Machine-learning estimates, not calculations

P-3m1 ZrTe2(0001) on P6/mmm YSi2(11-20) was studied in estimated r2SCAN+rVV10, where its work of separation equals 0.67 J/m².
Fd-3m LaPt2(110) on Pm-3m Sc3InN(110) was studied in estimated r2SCAN+rVV10, where its work of separation equals 2.79 J/m².
Within estimated r2SCAN+rVV10, P63/mmc Nd(0001) on I4/mmm KAgO(101) (remark: this method failed a lab check: work of separation) is found to have a work of separation of 0.98 J/m².
Within estimated r2SCAN+rVV10, rutile-structured SiO2(110) with an Ir(001) overlayer (remark: this method failed a lab check: a work of adhesion's change between two substrates) is found to have a work of separation of 0.92 J/m².
Within estimated r2SCAN+rVV10, P4132 Mo3Al2C(110) on Pm-3m YZn(110) is found to have a work of separation of 3.36 J/m².
SrNbO3(100) [Pnma] grown on NbIr(100) [P4/mmm] was studied in estimated r2SCAN+rVV10, where its work of separation equals 3.45 J/m².
LiZn(100) [Fd-3m] grown on CuAl(11-2) [C2/m] was studied in estimated r2SCAN+rVV10, where its work of separation equals 2.09 J/m².
TiH2(101) [I4/mmm] grown on SrCu2O2(100) [I4_1/amd] was studied in estimated r2SCAN+rVV10 (remark: this method failed a lab check: work of separation), where its work of separation equals 1.18 J/m².
Within estimated r2SCAN+rVV10, AgCu2PS4(110) [Pmn2_1] grown on TiS2(0001) [P-3m1] is found to have a work of separation of 0.3 J/m².
RuAl(110) [Pm-3m] grown on SiC(100) [F-43m] was studied in estimated r2SCAN+rVV10 (remark: this method failed a lab check: work of separation), where its work of separation equals 5.52 J/m².
SrWO4(001) [I4_1/a] grown on BaTe3(001) [P-42_1m] was studied in estimated r2SCAN+rVV10, where its work of separation equals 0.34 J/m².
Within estimated r2SCAN+rVV10, Pnnm Zr2Se(100) on Pm-3m TbHg(110) is found to have a work of separation of 1.84 J/m².
Within estimated r2SCAN+rVV10, Cu(110) [Fm-3m] grown on Tl(0001) [P6_3/mmc] is found to have a work of separation of 1.82 J/m².
Within estimated r2SCAN+rVV10, Si-ended Ti3SiC2(0001) with a Cu(001) overlayer (remark: this method has passed no lab check, and failed one on pairs that react) is found to have a work of separation of 3.35 J/m².
Within estimated r2SCAN+rVV10, Pt2B(0001) [P6_3/mmc] grown on Y5Si3(0001) [P6_3/mcm] is found to have a work of separation of 3.04 J/m².
Pd4Se(100) [P-42_1c] grown on TiO2(112) [I4_1/amd] was studied in estimated r2SCAN+rVV10 (remark: this method failed a lab check: work of separation), where its work of separation equals 1.16 J/m².
Within estimated r2SCAN+rVV10, I4/mmm WSi2(001) on Fd-3m YPt2(110) is found to have a work of separation of 3.82 J/m².
Within estimated r2SCAN+rVV10, Pm-3m FeCo(110) on I4/mcm Zr2Si(001) is found to have a work of separation of 4.05 J/m².
CuAlS2(110) [I-42d] grown on SnF3(100) [Fm-3m] was studied in estimated r2SCAN+rVV10, where its work of separation equals 0.87 J/m².
HfW2(100) [Fd-3m] grown on NiS(11-20) [R3m] was studied in estimated r2SCAN+rVV10, where its work of separation equals 4.16 J/m².
I4/mcm TiSb2(101) on P63/mmc Ti2InN(10-10) was studied in estimated r2SCAN+rVV10, where its work of separation equals 1.39 J/m².
V2C(110) [Pbcn] grown on CrSBr(001) [Pmmn] was studied in estimated r2SCAN+rVV10 (remark: this method failed a lab check: work of separation), where its work of separation equals 0.85 J/m².
TaN(100) [Fm-3m] grown on TaSe3(10-2) [P2_1/m] was studied in estimated r2SCAN+rVV10, where its work of separation equals 1.42 J/m².
Within estimated r2SCAN+rVV10, I4/m Nb21S8(100) on Im-3m Ta(100) is found to have a work of separation of 4.39 J/m².
Within estimated r2SCAN+rVV10, YB6(111) with a Sr(001) overlayer (remark: this method has passed no lab check, and failed one on pairs that react) is found to have a work of separation of 1.25 J/m².
Within estimated r2SCAN+rVV10, SnF3(100) [Fm-3m] grown on HfPdSn(100) [F-43m] is found to have a work of separation of 1.09 J/m².
Be(0001) on PbF2(111) (fluorite structure) was studied in estimated r2SCAN+rVV10 (remark: this method failed a lab check: a work of adhesion's change between two substrates), where its work of separation equals 0.82 J/m².
Pmn21 Cu3PSe4(010) on R-3m RbLaSe2(0001) was studied in estimated r2SCAN+rVV10, where its work of separation equals 0.28 J/m².
Nb3Te(110) [Pm-3n] grown on LaRh2(100) [Fd-3m] was studied in estimated r2SCAN+rVV10, where its work of separation equals 4.3 J/m².
Mg(10-11) [P6_3/mmc] grown on MgF2(100) [P4_2/mnm] was studied in estimated r2SCAN+rVV10 (remark: this method failed a lab check: work of separation), where its work of separation equals 0.54 J/m².
Within estimated r2SCAN+rVV10, Im-3m Na(110) on C2/m CuAl(001) is found to have a work of separation of 1.45 J/m².
Co2FeAl(111) [Fm-3m] grown on IrF3(10-11) [R-3c] was studied in estimated r2SCAN+rVV10 (remark: this method failed a lab check: work of separation), where its work of separation equals 2.73 J/m².